- BaZr2Bi2O8 (space group P-3c1), at 300 K: ML-r2SCAN median τ$_{ph}$ (heat carriers) 3.2 ps
- orthorhombic NaCaBi intermetallic (space group #62), at 300 kelvin: ML-r2SCAN+rVV10 median τ$_{ph}$ (heat carriers) 23 ps
- orthorhombic Sn$_{3}$Ge$_{2}$Sb$_{2}$As$_{3}$Se$_{5}$ (space group #62), at 300 kelvin: ML-r2SCAN+rVV10 median τ$_{ph}$ (heat carriers) 13 ps
- rhombohedral NiZrO$_{3}$ (nickel zirconium oxide) (space group #148), at 300 kelvin: ML-r2SCAN median τ$_{ph}$ (heat carriers) 13 ps
- cubic AgAlCr$_{4}$Se$_{8}$ (silver aluminum chromium selenide) (space group #216), at 300 kelvin: ML-r2SCAN+rVV10 median τ$_{ph}$ (heat carriers) 46 ps
- triclinic Cd$_{4}$Ge$_{6}$Te$_{3}$S$_{11}$ (space group #2), at 300 kelvin: ML-r2SCAN+rVV10 median τ$_{ph}$ (heat carriers) 19 ps
- triclinic CaTeP (space group #2), at 300 kelvin: ML-r2SCAN median τ$_{ph}$ (heat carriers) 10 ps
- KNi2O4 (space group P21/m), at 300 K: ML-r2SCAN+U median τ$_{ph}$ (heat carriers) 6 ps
- rhombohedral AuRhBr$_{6}$ (gold rhodium bromide) (space group #148), at 300 kelvin: ML-r2SCAN median τ$_{ph}$ (heat carriers) 14 ps
- orthorhombic Li$_{7}$BiS$_{2}$ (lithium bismuth sulfide) (space group #62), at 300 kelvin: ML-r2SCAN+rVV10 median τ$_{ph}$ (heat carriers) 7 ps
- trigonal KV(SO$_{4}$)$_{2}$ (space group #147), at 300 kelvin: ML-r2SCAN+U median τ$_{ph}$ (heat carriers) 1.7 ps
- trigonal LuScTiB$_{2}$O$_{8}$ (space group #147), at 300 kelvin: ML-r2SCAN median τ$_{ph}$ (heat carriers) 11 ps
- cubic Ag$_{3}$Si$_{2}$Ge$_{3}$P$_{6}$ (space group #217), at 300 kelvin: ML-r2SCAN median τ$_{ph}$ (heat carriers) 3.5 ps
- monoclinic MoSe$_{2}$Br$_{2}$ (space group #12), at 300 kelvin: ML-r2SCAN+rVV10 median τ$_{ph}$ (heat carriers) 14 ps
- tetragonal MgSb$_{2}$O$_{6}$ (space group #136), at 300 kelvin: ML-r2SCAN+U median τ$_{ph}$ (heat carriers) 22 ps
- orthorhombic Al$_{5}$P$_{3}$S$_{3}$ (space group #25), at 300 kelvin: ML-r2SCAN median τ$_{ph}$ (heat carriers) 36 ps